# Output of a DFT surrogate for known or invented materials

- Mn4HfRh (F-43m): ML-r²SCAN largest spin moment within a sphere 3.37 μB
- La2CaPd2 (P4/mbm): ML-r²SCAN plasmonic quality −ε1/ε2 at 633 nm 0.32
- Sn3O4 (Pbam), at 300 K: ML-r²SCAN frequency below which heat is carried (90%) 182 cm-1
- BiZnSr2P (P21/m), Zn-site Li, in the growth that favours it most: ML-r2SCAN+rVV10 with HSE06 band edges (remark: further charges may be stable) formation energy with Fermi level at valence band top (charge -1) 0.81 eV
- Ru2MgGe2B (P4/mmm): ML-r²SCAN wavelength (dip in reflectance) 503 nm
- Mo6Cu12Mn6YTb (P1): ML-r²SCAN elastic constant (C11) 227 GPa
- AgCu2K9S6 (R-3c): ML-r2SCAN+rVV10 hole density of states mass 20.7 m_e
- Mg2ZnH4 (Cmcm): ML-r²SCAN highest polar longitudinal frequency 1705 cm-1